According to ML-r2SCAN, a (111) slab of AlMgTiB6 (space group Pmma, #51) has a specific surface energy of 2.34 J m⁻².
According to ML-r2SCAN, Co18Cr2AlSc7Ge22 (space group R3m, #160) has a predicted band gap of 0.00 eV.